Approximate values from a learned model for materials that may not exist (not calculations).

| Formula | Space group | Functional | Bulk resistivity times mean free path along the axis where the product is largest [×10⁻¹⁶ Ω m²] |
|---|---|---|---|
| Mg2CuBi4 | Cmcm | ML-r2SCAN+rVV10 | 28 |